Output of a DFT surrogate for real and hypothetical materials.

Crystal, Symmetry, Case, Functional, Result
PdZnSb2, Pca21, (010) surface, ML-r2SCAN, work function 4.6 eV
Y15Ag3S4O8, P2_1/m, -, ML-r2SCAN+rVV10, plasma frequency 2.1 eV